Machine-learning estimates, not calculations

{"formula": "AlAs", "case": "interstitial Co with charge -1, zinc-blende", "xc": "estimated r2SCAN", "hopping barrier for long-range diffusion [eV]": 0.63}
{"formula": "silicon", "case": "S_Si substitution next to a Fe_i interstitial", "xc": "ML-estimated HSE06", "remark": "shallow levels aren't counted", "ε(+1/0) above the valence band maximum [eV]": 0.68}